lanthanum gallium garnet [Ia-3d, No. 230], (110) slab, from the bulk band edges
functional: ML-HSE
ionization potential: 7.4 eV

RhFeCl5 [C2/c, No. 15], (102) slab, from the bulk band edges
functional: ML-r2SCAN+U
ionization potential: 6.9 eV

SrCdS2 [P63mc], (10-11) surface, from the bulk band edges
functional: ML-HSE
ionization potential: 5.5 eV

LaAgTe2 [P2_12_12_1, No. 19], (011) slab, from the bulk band edges
functional: ML-HSE
ionization potential: 5.3 eV

majindeite (Mg2Mo3O8), (10-10) slab, from the bulk band edges
functional: ML-r2SCAN+U
ionization potential: 6.3 eV

NdHfSbO6 [P312, No. 149], (2-1-12) slab, from the bulk band edges
functional: ML-r2SCAN+U
remark: 4f levels left out
ionization potential: 7.4 eV

ZnAl2GeSb4 [I-42m, No. 121], (101) slab, from the bulk band edges
functional: ML-r²SCAN
ionization potential: 4.6 eV

Mg2ZnN2 [I4/mmm, No. 139], (110) slab, from the bulk band edges
functional: ML-HSE
ionization potential: 4.9 eV

GdTiO3Cl [C2/m, No. 12], (100) slab, from the bulk band edges
functional: ML-HSE
ionization potential: 8.8 eV

ordered Ga0.5Al0.5Cl2 [Pnna, No. 52], (100) slab, from the bulk band edges
functional: ML-r2SCAN+rVV10
ionization potential: 7.4 eV

MgZn3S4 [I-4], (100) surface, from the bulk band edges
functional: ML-HSE
ionization potential: 7.1 eV

RbScS2 [R-3m, No. 166], (10-11) slab, from the bulk band edges
functional: ML-r²SCAN
ionization potential: 4.1 eV

Ba6N3I2Cl [Cc, No. 9], (110) slab, from the bulk band edges
functional: ML-r2SCAN+rVV10
ionization potential: 3.2 eV

Ta(SeO3)F [P-1, No. 2], (010) slab, from the bulk band edges
functional: ML-HSE
ionization potential: 7.8 eV

Pr2OCl3 [C2/m, No. 12], (001) slab, from the bulk band edges
functional: ML-HSE
remark: 4f levels left out
ionization potential: 4.4 eV

Lu8Zn3Cu3Mo2O24 [R3m, No. 160], (0001) slab, from the bulk band edges
functional: ML-HSE
ionization potential: 7.2 eV

K2Na3Be2Zn3Sb5 [Pm], (102) surface, from the bulk band edges
functional: ML-HSE
ionization potential: 3.7 eV

Cs2TlRhF6 [Fm-3m, No. 225], (110) slab, from the bulk band edges
functional: ML-HSE
ionization potential: 6.6 eV

La3ThV4O12 [Pm], (010) surface, from the bulk band edges
functional: ML-HSE
ionization potential: 4.0 eV

Li2MgO2 [Immm], (103) surface, from the bulk band edges
functional: ML-HSE
ionization potential: 5.5 eV

Mn(OH)I [Pnma], (100) surface, from the bulk band edges
functional: ML-HSE
ionization potential: 6.3 eV

ordered Mg0.5Zn0.5Se [Pmn2_1, No. 31], (310) slab, from the bulk band edges
functional: ML-HSE
ionization potential: 6.6 eV

La6Zr3N10 [C2/m, No. 12], (20-1) slab, from the bulk band edges
functional: ML-HSE
ionization potential: 3.7 eV

BeAl2Se4 [Fd-3m, No. 227], (111) slab, from the bulk band edges
functional: ML-HSE
ionization potential: 6.8 eV